Machine-learning estimates (not calculations)

With ML-r²SCAN+rVV10, we obtain for the interface between Rh(001) and S-ended Ti2SC(0001) (remark: this method failed a lab check) a work of separation of 2.86 J/m². With ML-r²SCAN+rVV10 with HSE06 band edges, we obtain for the Hf(0001)/1L Sb2Te3 contact (remark: this method failed a lab check) an electron barrier of -0.17 eV. Calculations on the V2PtSe6 bilayer with ML-r²SCAN+rVV10 (remark: this method failed a lab check) yield a work of separation of 0.368 J/m². With ML-r²SCAN, we obtain for triclinic As2Na2Ni in P1 a bulk modulus of 37.6 GPa. With ML-r²SCAN+rVV10, we obtain for trigonal Am4As3Se in P-3m1 a shear modulus of 37.5 GPa. Calculations on the (001) surface of In2(N2O4)(SeO3)2·4H2O in P-1 (from the bulk band edges) with ML-r²SCAN+rVV10 yield an ionization potential of 8.01 eV. With ML-r²SCAN, we obtain for the (102) surface of PbB2S2 in I4/mmm a work function of 4.53 eV. Calculations on monoclinic Ga2Ni14Pt3Si in P2/m with ML-r²SCAN yield a formation energy of -0.20 eV per atom. With ML-r²SCAN, we obtain for tetragonal CuRh3Zr8 in P4/mmm a mean linear thermal expansion at 300 K of 8.4 ppm/K. With ML-r²SCAN with HSE06 band edges, we obtain for N on Sb's site in InSbO4 in P21/c (in the growth that favours it most) (remark: further charges may be stable) a formation energy with Fermi level in mid gap of 7.08 eV. With ML-r²SCAN, we obtain for trigonal AcCdIO6 in P312 a bulk modulus of 112 GPa. Calculations on TiO_x-inserted amorphous SiO2/HfO2 at a cation dose of 3.6×10¹⁴ cm⁻² with ML-r²SCAN (remark: a learned potential made the glass; this method failed a lab check; the HfO2 is largely crystalline) yield a threshold shift of -0.090 V. With ML-r²SCAN0, we obtain for monoclinic Ca8O32S7Se in Cm a predicted band gap of 7.47 eV. With ML-r²SCAN, we obtain for Cd2O(O2) in P21/c a shear modulus of 34.9 GPa. Calculations on SmNi3Sb3 in I4/mmm with ML-r²SCAN yield a shear modulus of 37.2 GPa. With ML-r²SCAN, we obtain for a-SiO2/a-HfO2 (oxide layer: 50% Al + 50% La) (remark: a learned potential made the glass; this method failed a lab check; the HfO2 is largely crystalline) a threshold shift of -0.351 V.